Estimated by a model fitted to DFT

| Compound | System | Theory | Result |
|---|---|---|---|
| wurtzite GaN | nearest-neighbor pair of substitutional zirconium on the gallium sublattice and fluorine on the nitrogen site | estimated HSE06 | energy gain upon F_N(+2) + Zr_Ga(+1) → F_N–Zr_Ga(+3) -1.03 eV |
| rock-salt MgO | complex of antimony in place of one magnesium atom and interstitial chromium | ML-predicted HSE06 | association energy for Sb_Mg(+2) + Cr_i(+2) → Sb_Mg–Cr_i(+4) -1.27 eV |